Estimates for ideal, clean interfaces

{"compound": "MoP(10-11) (P-6m2)/AuSn(0001) (P63/mmc)", "method": "surrogate r2SCAN+rVV10", "work of separation W_sep [J/m²]": 2.34}